A fitted model's guesses for possibly hypothetical materials (not calculations):

When BaCaSb4 (Pnnm) is calculated with ML-r2SCAN (remark: without LO-TO splitting), the highest optical phonon frequency at Γ is 195 1/cm.
We ran ML-r2SCANh on Lu2Ru2O7 (Fd-3m) (remark: without LO-TO splitting) and found that its highest optical phonon frequency at Γ is 744 1/cm.
We ran ML-HSE06 on CaB3Rh2Se2 (P-4m2) (remark: without LO-TO splitting) and found that its highest optical phonon frequency at Γ is 862 1/cm.
We ran ML-r2SCAN+rVV10 on RaMgF4 (Cmc21) (remark: without LO-TO splitting) and found that its highest optical phonon frequency at Γ is 514 1/cm.